Surrogate-model predictions

## wurtzite AlN in P63mc, Y on Al's site next to interstitial Li
ML-estimated HSE06 results
complex binding energy, Y_Al(0) + Li_i(+1) → Y_Al–Li_i(+1): 0.22 eV

## α-quartz SiO2, nearest-neighbour configuration of one Cu atom in place of a host Si atom and the As-on-O substitution
ML-predicted HSE06 results
stabilization energy of the pair in As_O(-1) + Cu_Si(-3) → As_O–Cu_Si(-4): -0.85 eV